1. hexagonal CdTe in P63mc, substitutional iodine on the tellurium site (I_Te): an ML model of the study of a defect (r2SCAN+rVV10, against HSE06's band edges) (remark: further charges may be stable) ΔH_f of the defect at E_F = E_VBM + E_g/2 in its most favorable growth limit 0.1 eV
2. tetragonal Rb2TlAlO4 in I-4, (101) facet: ML-r2SCAN+rVV10 ionization potential 4.0 eV